Surrogate-model predictions for materials that may not exist.

We ran ML-HSE on Si on O's site in MoO3 (R-3c) (remark: further charges may be stable) and found that its trap level E_t − E_v (0/1+) is 2.34 eV. When chlorine on the selenium site (Cl_Se) in Sc2GeSe4 (Fd-3m) is calculated with ML-r2SCAN+rVV10 with HSE06 band edges (remark: further charges may be stable), the trap level E_t − E_v (0/1+) is 1.19 eV. We ran ML-HSE on tellurium on the arsenic site (Te_As) in MgAs2 (P21/c) (remark: further charges may be stable) and found that its trap level E_t − E_v (0/1+) is 0.93 eV. We ran ML-HSE on manganese on the zirconium site (Mn_Zr) in Ba6ZrO8 (Fm-3m) (remark: further charges may be stable) and found that its trap level E_t − E_v (0/1+) is 0.67 eV. When a native tellurium interstitial (Te_i) in Mg4TeS3 (P-43m) is calculated with ML-r2SCAN+rVV10 with HSE06 band edges (remark: further charges may be stable), the trap level E_t − E_v (0/1+) is 0.78 eV. When a fluorine monovacancy (V_F) in BaNiF4 (Cmc21) is calculated with ML-HSE (remark: further charges may be stable), the trap level E_t − E_v (0/1+) is 4.38 eV. When vanadium on the lithium site in Li7TaO6 (R3) is calculated with ML-HSE (remark: further charges may be stable), the trap level E_t − E_v (0/1+) is 4.72 eV. When interstitial H in Ag2Pt(IO3)6 (P3) is calculated with ML-HSE (remark: further charges may be stable), the trap level E_t − E_v (0/1+) is 1.97 eV.